Machine-learning estimates, not calculations

Formula; Symmetry; System; Functional; Binding energy (positive if they attract) (between neutral defects) [eV]
4H-SiC; P63mc; C on Si's site next to Sn on Si's site; ML-predicted HSE06; 0.19